# Surrogate-model predictions (not first-principles results)

trigonal Sc3Ir4Sn4 (P321, No. 150) by ML-r2SCAN → solar absorptance α_s (opaque) 50.8 %
tetragonal NaHf20Ga5Te10 (P4/m, No. 83) by ML-r²SCAN+rVV10 → electronic density of states at the Fermi level N(E_F) 0.404 per eV per atom
orthorhombic PrCoRu (Pmma, No. 51) by ML-r2SCAN → interband ε_2 at 0.75 eV 50.1
Au3Si7 (C2/m) by ML-r2SCAN → interband ε_2 at 0.5 eV 22.4
tetragonal La4Ge (I4/m, No. 87) by ML-r2SCAN → elastic tensor component C12 26 GPa
kaliochalcite (KCu2H3S2O10) by ML-r2SCAN → separation between the lowest conduction band and the next one of the same spin 0.06 eV
monoclinic C2H2N6 (P21/c, No. 14) by ML-r2SCAN → binding energy of the hole polaron 150 meV
orthorhombic ordered In0.2Al0.8Sb (Imm2, No. 44), chromium-for-aluminum substitution (CrAl), in the growth limit that most favours this defect by ML-r²SCAN+rVV10 with HSE06 band edges (remark: further charges may be stable) → defect formation energy at the valence band maximum (q = +1) 1.32 eV
tetragonal ordered Ga0.5Al0.5Bi (I-42d, No. 122) by ML-r²SCAN+rVV10 → reflectance (λ = 550 nm) 42.8 %
tetragonal TlLiZnO2 (I-4m2, No. 119) by ML-r2SCAN → electron mass parallel to the c-axis 0.51 m_e
hexagonal Ba3CoN3 (P63/m, No. 176) by ML-r2SCAN → elastic tensor component C11 75 GPa
orthorhombic C16H24Br2P2O4 (Cmc21, No. 36) by ML-r²SCAN+rVV10 → Debye temp. 244 K